compound & space group & system & method & remark & result \\
\hline
CsNa$_3$Hg$_2$Se$_4$O$_{12}$ & P-1 & - & ML-r2SCAN meta-GGA & - & hole effective mass m$_p$* 7 mₑ \\
Mn3Be9Fe4Se12S6 & Cmm2 & at 300 K & ML-r2SCAN meta-GGA & - & isotopically pure κ$_{ph}$ 11 W/m-K \\
Na$_2$Tl$_5$Ag$_3$Mg$_2$Hg$_2$S$_{14}$ & P2$_1$ & (10-2) facet & ML-r2SCAN meta-GGA & - & valence band maximum below the vacuum level 5.5 eV \\
GaAs0.75Sb0.25/Zn0.5625Mg0.4375S0.75Te0.25 on InAs(001) & - & - & ML-HSE06+SOC & this method failed a lab check & conduction-band edge of Zn$_{0.5625}$Mg$_{0.4375}$S$_{0.75}$Te$_{0.25}$ above that of GaAs$_{0.75}$Sb$_{0.25}$ 0.7 eV \\
KPrF$_4$ & Pnma & - & ML-r2SCAN meta-GGA & - & ε$_s$ 8 \\
NaSiO(OH)3 & P63 & Si and H on each other's sites, charge: 0 & ML-r2SCAN meta-GGA & - & swap energy ΔE$_{swap}$ for two nearby atoms 4.9 eV \\
Ce(001) on an α-MoB-type WB(112) substrate & - & - & ML-r²SCAN+rVV10 & this method failed a lab check & work of separation 3.4 J/m² \\
BeCdGe$_2$P$_4$ & I-4 & Ge-on-Be antisite defect (GeBe) & ML-HSE06 hybrid DFT & further charges may be stable & (0/1+) donor level above the valence band 1.3 eV \\
Ir(111) on GaN(10−10) (wurtzite structure) & - & - & ML-r²SCAN+rVV10 with HSE06 band edges & - & φ$_{Bn}$ 1.7 eV \\
MgSeO4 & Cmcm & interstitial H & ML-HSE06 hybrid DFT & further charges may be stable & (0/1+) donor level above the valence band 3.6 eV \\
Sr$_2$Ca$_3$Re$_2$Ir$_2$ & I-4m2 & - & ML-r2SCAN meta-GGA & - & estimated bandgap 0.0 eV \\
MnScTeO₆ & #31 & - & ML-r²SCAN and HSE06 & - & optical permittivity ε$_{opt}$ 4.4 \\